Learned estimates of DFT results for real and hypothetical materials (not calculations).

Calculations on O3N4 (space group Pbcn, no. 60) with ML-r2SCAN+rVV10 yield a me* of 5.9 m_e.
With ML-r2SCAN+rVV10, we obtain for Y6Mn2Al2Co2Ni5 (space group P-62m, no. 189) a shear elastic modulus of 36.2 GPa.
Calculations on amorphous Lu2Zr2O7 on 4H-SiC with ML-r2SCAN with hybrid band edges (remark: a learned potential made the glass; this method failed a lab check) yield a conduction-band offset (insulator minus the semiconductor) of 0.35 eV.
With ML-hybrid DFT (HSE06), we obtain for BaAgSSnO6 (space group Cm) an ion-clamped dielectric constant of 3.62.
With ML-r2SCAN+rVV10, we obtain for amorphous SiAlCaOxNy (Si:Al:Ca = 50:33:17, O:N = 65:35) (remark: a learned potential made the glass) a density (d) of 2.87 g/cc.
With ML-DFT (r2SCAN), we obtain for a (110) slab of LaIrSi2 (space group Cmcm, no. 63) an electron work function of 2.95 eV.
With ML-r2SCAN with HSE06 band edges, we obtain for YPt2 in contact with 4H-SiC(0001) (remark: this method failed a lab check) a Schottky barrier to the conduction band of 1.65 eV.
With ML-r2SCAN+rVV10, we obtain for amorphous As33Ge19Si22Te26 (remark: a learned potential made the glass) a density (d) of 4.67 g/cc.
With ML-r2SCAN+rVV10, we obtain for amorphous Hf53La36Mo11 oxide (remark: a learned potential made the glass) a formation energy of -3.57 eV/atom.
Calculations on TiSb in contact with BP(110) with ML-DFT (r2SCAN) yield an interfacial energy of 1.24 J m-2.
With ML-DFT (r2SCAN), we obtain for La6AlFe4Sn11 (space group P1, no. 1) a compression modulus of 65 GPa.
With ML-r2SCAN+rVV10, we obtain for the Pt3Sn(111)/Bi2Te3 monolayer junction an unrelaxed work of separation W_sep of 1.13 J m-2.
Calculations on AgCdGaTe3 (space group Cm, no. 8) with ML-GW (G0W0@r2SCAN) yield a predicted Eg of 0.84 eV.
With ML-DFT (r2SCAN), we obtain for neutral V_O in Tl3Rh3O11 (space group Pn-3, no. 201) (O-rich growth conditions) a formation energy of 0.46 eV.
With ML-r2SCANh, we obtain for CdZn2S3 (space group Cmc21, no. 36) a static εr of 8.4.
Calculations on the Ge0.875Si0.125/ZnTe0.375S0.625 heterojunction, pseudomorphic on InP(001) with ML-HSE06 + SOC (remark: this method failed a lab check) yield a valence-band offset (first layer minus the second layer) of 1.01 eV.
With an ML model of a dielectric-dependent hybrid + SOC, we obtain for the β-Ga1.25Al0.75O3/β-Ga0.75Al1.25O3 heterojunction, pseudomorphic on β-In0.25Ga1.75O3(010) (remark: this method failed a lab check) a conduction-band offset (second layer minus the first layer) of 0.49 eV.
With ML-DFT (r2SCAN), we obtain for a CoRu gate on ZrO2, interfacial oxygen 7 nm⁻² (remark: a learned potential made the glass; this method failed a lab check) an effective work function of the metal on the dielectric of 5.25 eV.
Calculations on AlCr7Bi8O24 (space group P-1, no. 2) with ML-r2SCAN+U yield a compression modulus of 147 GPa.
Calculations on a (001) slab of BaZnO2 (space group Pbca, no. 61) (from the bulk band edges) with ML-r2SCAN+rVV10 yield an IP of 4.92 eV.
With ML-DFT (r2SCAN), we obtain for Al6Sb3As2P (space group I-42d, no. 122) an ion-clamped dielectric constant (r²SCAN) of 9.2.
Calculations on Ca2SiBi3Sb2 (space group P4/mmm, no. 123) with ML-DFT (PBEsol) yield an electrical resistivity at 300 K of 33.1 uOhm cm.
With ML-DFT (r2SCAN), we obtain for KHgAuSnTe4 (space group C2) a formation energy per atom of -0.42 eV/atom.
Calculations on a VSi gate on ZrO2 with ML-DFT (r2SCAN) (remark: a learned potential made the glass) yield an unrelaxed work of separation of 1.78 J m-2.